Ba2CdCuGa2F14 (space group P312); ML-DFT-HSE06; electronic permittivity: 2.2
ordered In0.125Ga0.875As (space group F-43m); ML-DFT-r2SCAN; electronic permittivity: 12
Cs2Bi2MnS5 (space group Pnma); ML-DFT-HSE06; electronic permittivity: 6.1
WMo2O2S4 (space group P3m1); ML-r²SCAN and r²SCAN+rVV10; electronic permittivity: 9
LaNiPoO6 (space group C2); ML-HSE06, on the structure from r²SCAN+U; electronic permittivity: 4.8
Sr16C8S3O21F16 (space group P3); ML-DFT-r2SCAN; electronic permittivity: 2.6
potassium metaantimonate (KSbO3) (space group R-3); ML-r²SCANh; electronic permittivity: 2.9
Ba2PuTiO6 (space group Fm-3m); ML-DFT-r2SCAN; electronic permittivity by r2SCAN: 5.5
CaCl2·4H2O (space group P21/c); ML-DFT-HSE06; electronic permittivity: 2.4
MgCaTe2 (space group R3m); ML-DFT-HSE06; electronic permittivity: 5.3
ZnIn2Hg6As6I2Br4 (space group Pmn2_1); ML-DFT-HSE06; electronic permittivity: 7.2
BiSnF5 (space group Cc); ML-DFT-r2SCAN; electronic permittivity by r2SCAN: 3.2
YMgNpO6 (space group P-31c); ML-PBE0; electronic permittivity: 4.1
FeIn2SiSe6 (space group P2_12_12); ML-r²SCAN+rVV10 and PBEsol+U; electronic permittivity: 7.9
LiCoAlF6 (space group P42nm); ML-DFT-HSE06; electronic permittivity: 2.1
lithium nickel silicate (Li2NiSiO4) (space group Pbcm); ML-HSE06, on the structure from r²SCAN+U; electronic permittivity: 3.0
copper molybdate (CuMoO4) (space group Cmcm); ML-DFT-HSE06; electronic permittivity: 4.0
Na4PuMo4O16 (space group I4_1/a); ML-PBEsol+U; electronic permittivity: 3.5
Y3Ge6SbTe12 (space group P-1); ML-DFT-r2SCAN; electronic permittivity by r2SCAN: 18
BaSn2P2 (space group P6_3/mmc); ML-DFT-HSE06; electronic permittivity: 11
Ag2Se2O7 (space group P-1); ML-DFT-r2SCAN; electronic permittivity: 3.7
Rb3AuO3 (space group C2/m); ML-DFT-HSE06; electronic permittivity: 3.2
Li3ZrCu3Te4MoS4 (space group P1); ML-DFT-HSE06; electronic permittivity: 6.6
LiAl3As2Se2 (space group P-4m2); ML-DFT-r2SCAN; electronic permittivity by r2SCAN: 6.1
Li24La3ScAs12 (space group Cmmm); ML-DFT-r2SCAN; electronic permittivity by r2SCAN: 9
spinel CuFeCr4S8; ML-r²SCAN+U and HSE06; electronic permittivity: 10
Sc2MoO5 (space group Pnnm); ML-DFT-r2SCAN; electronic permittivity: 5.8
Sr2ZnSeO6 (space group C2/m); ML-DFT-HSE06; electronic permittivity: 3.8
LiErS2 (space group R-3m); ML-DFT-HSE06; electronic permittivity: 5.1
Rb2Mn3S4 (space group Ibam); ML-r²SCAN and r²SCAN+rVV10; electronic permittivity: 4.4
natrochalcite-type NaNi2H3S2O10; ML-r²SCAN+U and HSE06; electronic permittivity: 2.7
Gd3GaO6 (space group Cmc2_1); ML-DFT-r2SCAN; electronic permittivity: 4.0